# Estimates from a network trained on simulations for possibly hypothetical materials (not calculations)

With ML-DFT-r2SCAN, we obtain for rhombohedral CaHf(ScO3)2 (R-3, #148) a mean lattice thermal conductivity with one isotope of each element at 300 K by the Boltzmann equation in r2SCAN of 7.3 W/(m K).